Estimates, from a fitted model

Columns: ML-estimated bandgap [electronvolts]; ML-estimated Debye temperature [K]; ML-estimated volume per atom [Å³ per atom]; ML-estimated Young's modulus [gigapascals]
FeSb$_2$Se$_4$: 0.48 176 25 35.4
Li$_3$SbSe$_4$ (I$\bar{4}$3m, cubic): 1.81 193 23 24.8
Ba$_3$Si$_2$O$_7$: 6.22 348 16.2 87
CsGdSe4Sn (P21): 2.12 149 33 28.4
Gd$_2$BaSe$_4$: 2.22 214 29 68
Cs2CdSnTe4: 1.38 122 40 20.8
SiAs$_{0.82}$Sb$_{0.18}$Te$_3$: 0.75 184 30 37.1
Ga$_2$CuS$_4$ (P$\bar{3}$m1, trigonal): 1.66 290 19.8 65
WY$_3$O$_6$F$_3$: 4.01 428 12.4 165
RhRbO$_2$: 1.78 343 14.8 125
Ga$_7$Se$_{10}$: 2.16 241 25 59
Lu$_3$CsCl$_{10}$: 6.68 171 29 27.9
LiV2FeO7: 1.75 467 12.1 103
PbSbO2Cl0.8Br0.2: 2.76 201 19.4 52
In$_{0.6}$Ga$_{0.28}$As$_{0.72}$P$_{0.4}$: 0.98 269 25 81
Rb0.9K0.1Cl (Fm-3m): 8.12 171 36 19.6
Ba3Sc0.3In0.7CO3F7: 5.79 269 15.5 55
Hf$_{0.99}$Mn$_{0.01}$S$_2$: 2.02 230 22 66
Pb$_{0.92}$Ge$_{0.08}$Se: 0.23 169 28 65
SrSiAs$_2$: 1.44 252 25 62
Li$_{0.11}$Zn$_{0.89}$Ge$_{1.1}$Ga$_{0.9}$N$_3$: 3.13 589 11.6 243
Be$_2$Fe$_{0.75}$Sn$_{1.25}$As$_3$P: 0.56 355 17.4 129
Ba$_2$As$_{1.7}$Sb$_{0.3}$S$_5$: 2.05 216 27 40.1
Ag2PbSe3: 0.50 141 25 33.8
KLaSn$_{0.95}$Si$_{0.05}$O$_4$ (P4/nmm, tetragonal): 4.50 414 15.3 130
Zn$_{0.94}$Be$_{0.06}$Se: 2.80 281 22 78
HfK$_2$Te$_2$O$_6$F$_2$: 4.11 253 17.0 54
KNbC3N3: 3.56 245 17.9 28.4
Li$_2$RbP: 1.74 304 23 36.0
PrH$_2$ClO$_2$: 5.88 349 12.9 76
Ga$_{2.97}$Al$_{0.03}$Te$_4$: 1.13 190 31 41.6
Ba$_2$As$_{1.45}$Y$_{0.55}$Se$_5$: 1.48 200 29 46.2